formula	symmetry	case	theory	remark	transition level above valence band (0/-1) [eV]
CuZn2GaS4	I-42m	Li on Zn's site	ML-DD-RSH-CAM	further charges may be stable	0.9
Ba<sub>2</sub>HfO<sub>4</sub>	I4/mmm	Al<sub>Hf</sub> defect	ML-r2SCAN with HSE06 band edges	further charges may be stable	1.1
RuInGa<sub>2</sub>	P4<sub>2</sub>nm	Po<sub>Ga</sub> defect	ML-r2SCAN+rVV10 with HSE06 band edges	further charges may be stable	0.8
CaGa<sub>2</sub>S<sub>4</sub>	Fddd	Mg<sub>Ga</sub> defect	ML-HSE06	further charges may be stable	0.5
BaMg5As4	P-3m1	K on Ba's site	ML-HSE06	further charges may be stable	0.0
Li<sub>2</sub>O<sub>2</sub>	C2/m	N<sub>O</sub> defect	ML-r2SCAN with HSE06 band edges	further charges may be stable	3.8
Si<sub>5</sub>O(PO<sub>4</sub>)<sub>6</sub>	R-3	B<sub>Si</sub> defect	ML-HSE06	further charges may be stable	1.1
B<sub>2</sub>SiO<sub>5</sub>	P-1	Mg<sub>B</sub> defect	ML-DD-RSH-CAM	further charges may be stable	3.1
La2(SeO3)3	Pnma	F on O's site	ML-r2SCAN with HSE06 band edges	further charges may be stable	2.5
C<sub>2</sub>H<sub>3</sub>N	P2<sub>1</sub>/c	N<sub>i</sub> defect	ML-HSE06	further charges may be stable	3.7
Ca3TeO6	P21/c	Sc on Te's site	ML-HSE06	further charges may be stable	1.1
GaAl4P5	Imm2	Mg on Ga's site	ML-DD-RSH-CAM	further charges may be stable	0.2
HgS	P3221	Li on Hg's site	ML-HSE06	further charges may be stable	0.5
Na<sub>3</sub>PO<sub>4</sub>	Pmn2<sub>1</sub>	Ni<sub>Na</sub> defect	ML-HSE06	further charges may be stable	5.6
GeSe<sub>2</sub>	P2<sub>1</sub>/c	N<sub>Se</sub> defect	ML-r2SCAN+rVV10 with HSE06 band edges	further charges may be stable	0.8
Ba<sub>3</sub>AlP<sub>3</sub>	Cmce	Al<sub>P</sub> defect	ML-HSE06	further charges may be stable	1.0